Machine-learning estimates, not calculations

Within estimated HSE06, indium replacing gallium paired with selenium replacing phosphorus (InGa–SeP) in gallium(III) phosphide is found to have a pair binding energy (p-type limit, EF = Ev, > 0 is attractive) of 0.03 eV.
Within estimated HSE06, gallium replacing tungsten paired with a sulfur vacancy (GaW–VS) in 2H-tungsten disulphide is found to have a pair binding energy (Ga(W)^{0} + V(S)^{0} ⇌ (Ga(W)–V(S))^{0}, > 0 is attractive) of 1.06 eV.
Sb on Zn's site next to Zn on O's site in wurtzite ZnO (P63mc) was studied in surrogate HSE06 (remark: shallow levels aren't counted), where its (+5/+3) defect level above the top of the valence band equals 0.56 eV.
Within surrogate HSE06, magnesium replacing aluminum paired with tin replacing aluminum (MgAl–SnAl) in rhombohedral perovskite lanthanum aluminum oxide is found to have a pair binding energy (Mg(Al)^{-1} + Sn(Al)^{0} ⇌ (Mg(Al)–Sn(Al))^{-1}, > 0 is attractive) of 0.05 eV.
Within ML-predicted HSE06, O on N's site next to Zn on Si's site in beta-Si3N4 (P63/m) is found to have a pair binding energy (neutral pair from neutral constituents, > 0 is attractive) of 5.07 eV.
As on P's site next to Mg on In's site in zinc-blende InP (F-43m) was studied in surrogate HSE06, where its pair binding energy (As(P)^{0} + Mg(In)^{-1} ⇌ (As(P)–Mg(In))^{-1}, > 0 is attractive) equals 0.03 eV.
Within surrogate HSE06, S on O's site next to Ti on Zr's site in monoclinic ZrO2 (P21/c) (remark: shallow levels aren't counted) is found to have a (+4/+2) defect level below the bottom of the conduction band of 3.58 eV.
Beryllium replacing aluminum paired with a native nitrogen interstitial (Be(Al)–N(i)) in aluminium nitride was studied in estimated HSE06, where its pair binding energy (Be(Al)^{0} + N(i)^{+1} ⇌ (Be(Al)–N(i))^{+1}, > 0 is attractive) equals 2.02 eV.